Output of a DFT surrogate.

Calculations on the InAlP (In fraction 0.125)/Al0.75Ga0.25As0.625Sb0.375 heterojunction, strained to InP (001) with ML-HSE06 + spin-orbit coupling (remark: this method failed a lab check) yield a valence band offset E_v(In0.125Al0.875P) − E_v(Al0.75Ga0.25As0.625Sb0.375) of -0.63 eV. Calculations on the InP/AlGaP (Al fraction 0.625) heterojunction, strained to GaP (001) with ML-HSE06 + spin-orbit coupling (remark: this method failed a lab check) yield a conduction band offset E_c(Al0.625Ga0.375P) − E_c(InP) of 0.20 eV. Calculations on RbLuO2 (0001) (R-3m) on top of CaTe (100) (Fm-3m) with ML-r²SCAN+rVV10 with HSE06 band edges yield a valence band offset E_v(RbLuO2) − E_v(CaTe) of 1.35 eV. Calculations on RhHfGe (Pnma) with an ML model of the bands' velocities (r²SCAN, with PBEsol's spin-orbit correction) yield an unscreened plasma frequency ω_p from the r²SCAN functional of 2.95 eV.